Machine-learning estimates for possibly hypothetical materials (not simulated directly).

| compound | symmetry | case | method | lattice thermal conductivity in 100 nm grains [W/(m K)] |
|---|---|---|---|---|
| monoclinic Li2MgSiSe4 | No. 14 | at 300 kelvin | ML-r²SCAN | 1.75 |